# Properties predicted by machine learning

[ML-r2SCAN+rVV10] H12N4O5Si10W in P1: elastic tensor component C33 = 36 GPa
[ML-r2SCAN] NbRu4Ta5 in C2/m: elastic tensor component C33 = 374 GPa
[ML-r2SCAN] Cu10La2Sc6Se14TiY12 in P-1: elastic tensor component C33 = 127 GPa
[ML-r2SCAN] Ba3CaRh8Sr4Zr4 in Cm: elastic tensor component C33 = 62 GPa
[ML-r2SCAN] N9Si2Sr7Ta in P21/m: elastic tensor component C33 = 154 GPa
[ML-r2SCAN] AsSc3Te2 in C2/m: elastic tensor component C33 = 122 GPa
[ML-r2SCAN+U] CeF6NaNi in P-31c: elastic tensor component C33 = 75 GPa
[ML-r2SCAN] MnTa3O6 in C2/m: elastic tensor component C33 = 327 GPa
[ML-r2SCAN] HfAuCu2 in Cmcm: elastic tensor component C33 = 249 GPa
[ML-r2SCAN] Ga2Ni in P4/mmm: elastic tensor component C33 = 259 GPa
[ML-r2SCAN] BiInNb3 in P-6m2: elastic tensor component C33 = 182 GPa
[ML-r2SCAN] Al3Au3Ni3SrZr4 in P4/mmm: elastic tensor component C33 = 149 GPa